# A fitted model's guesses for possibly hypothetical materials (not calculations)

| Crystal | Symmetry | Theory | Result |
|---|---|---|---|
| CsCu3TiSe4 | P2_1/m | ML-r²SCAN | high-frequency dielectric constant ε∞ (r2SCAN) 6.23 |
| copper indium oxide | P6_3/mmc | ML-r²SCAN | ion-clamped dielectric constant 5.02 |